{"compound": "Cs2NaAlAs2", "space_group": "P-6m2", "method": "ML-r2SCAN+rVV10", "width of the largest phonon bandgap [cm⁻¹]": 58}
{"compound": "Sn2BSO4F3", "space_group": "P-1", "method": "ML-DFT (r2SCAN)", "width of the largest phonon bandgap [cm⁻¹]": 262}
{"compound": "CsNa3Li12Si4O16", "space_group": "I4/m", "method": "ML-DFT (r2SCAN)", "width of the largest phonon bandgap [cm⁻¹]": 203}
{"compound": "MgK4I6", "space_group": "P4/mnc", "method": "ML-r2SCAN+rVV10", "width of the largest phonon bandgap [cm⁻¹]": 45}
{"compound": "Gd2(SO4)3", "space_group": "C2/c", "method": "ML-DFT (r2SCAN)", "width of the largest phonon bandgap [cm⁻¹]": 310}
{"compound": "Mn2RuAl3", "space_group": "P63/mmc", "method": "ML-DFT (r2SCAN)", "width of the largest phonon bandgap [cm⁻¹]": 12}
{"compound": "CdBi4P4Se", "space_group": "R3m", "method": "ML-r2SCAN+rVV10", "width of the largest phonon bandgap [cm⁻¹]": 30}
{"compound": "PtP2S6", "space_group": "R3", "method": "ML-r2SCAN+rVV10", "width of the largest phonon bandgap [cm⁻¹]": 107}
{"compound": "CdIn4P4Se", "space_group": "R3m", "method": "ML-r2SCAN+rVV10", "width of the largest phonon bandgap [cm⁻¹]": 61}
{"compound": "Na3Li8AgAu4O8", "space_group": "P-3", "method": "ML-DFT (r2SCAN)", "width of the largest phonon bandgap [cm⁻¹]": 35}
{"compound": "Zr3BiN", "space_group": "Cmcm", "method": "ML-DFT (r2SCAN)", "width of the largest phonon bandgap [cm⁻¹]": 129}
{"compound": "ScH2", "space_group": "P6/mmm", "method": "ML-DFT (r2SCAN)", "width of the largest phonon bandgap [cm⁻¹]": 435}
{"compound": "In3SbSe4", "space_group": "I-42m", "method": "ML-DFT (r2SCAN)", "width of the largest phonon bandgap [cm⁻¹]": 11}
{"compound": "SrGa2Se4", "space_group": "I-4", "method": "ML-r2SCAN+rVV10", "width of the largest phonon bandgap [cm⁻¹]": 20}
{"compound": "InAuSn", "space_group": "P63mc", "method": "ML-DFT (r2SCAN)", "width of the largest phonon bandgap [cm⁻¹]": 4}
{"compound": "Sr6TeS5", "space_group": "C2/m", "method": "ML-r2SCAN+rVV10", "width of the largest phonon bandgap [cm⁻¹]": 0}
{"compound": "Al2AsN", "space_group": "I-42d", "method": "ML-DFT (r2SCAN)", "width of the largest phonon bandgap [cm⁻¹]": 65}
{"compound": "K5S5Br", "space_group": "Pmn21", "method": "ML-DFT (r2SCAN)", "width of the largest phonon bandgap [cm⁻¹]": 214}
{"compound": "Zn2GaAsN4", "space_group": "I-4", "method": "ML-DFT (r2SCAN)", "width of the largest phonon bandgap [cm⁻¹]": 126}
{"compound": "LiYbP4O12", "space_group": "C2/c", "method": "ML-DFT (r2SCAN)", "width of the largest phonon bandgap [cm⁻¹]": 112}
{"compound": "Sr3Al2Ge2", "space_group": "Immm", "method": "ML-DFT (r2SCAN)", "width of the largest phonon bandgap [cm⁻¹]": 58}
{"compound": "LiMg6InTe8", "space_group": "Imm2", "method": "ML-r2SCAN+rVV10", "width of the largest phonon bandgap [cm⁻¹]": 49}
{"compound": "Ba2LaAlS5", "space_group": "Cmc21", "method": "ML-r2SCAN+rVV10", "width of the largest phonon bandgap [cm⁻¹]": 54}
{"compound": "Y4In4O11", "space_group": "P1", "method": "ML-DFT (r2SCAN)", "width of the largest phonon bandgap [cm⁻¹]": 3}
{"compound": "Be2InPN4", "space_group": "I-4", "method": "ML-DFT (r2SCAN)", "width of the largest phonon bandgap [cm⁻¹]": 51}
{"compound": "Ir(HCO2)3", "space_group": "R3m", "method": "ML-r2SCAN+U", "width of the largest phonon bandgap [cm⁻¹]": 1361}
{"compound": "Li2AcReN4", "space_group": "Pmn21", "method": "ML-DFT (r2SCAN)", "width of the largest phonon bandgap [cm⁻¹]": 168}
{"compound": "AgInSeS", "space_group": "I212121", "method": "ML-DFT (r2SCAN)", "width of the largest phonon bandgap [cm⁻¹]": 50}
{"compound": "Ni3P4", "space_group": "Fd-3m", "method": "ML-DFT (r2SCAN)", "width of the largest phonon bandgap [cm⁻¹]": 23}
{"compound": "ZnSnF6", "space_group": "P-1", "method": "ML-DFT (r2SCAN)", "width of the largest phonon bandgap [cm⁻¹]": 57}
{"compound": "Si2Sn3GeIrRu2O18", "space_group": "P-1", "method": "ML-DFT (r2SCAN)", "width of the largest phonon bandgap [cm⁻¹]": 40}
{"compound": "CsBa2NaTl2O6", "space_group": "P2", "method": "ML-DFT (r2SCAN)", "width of the largest phonon bandgap [cm⁻¹]": 8}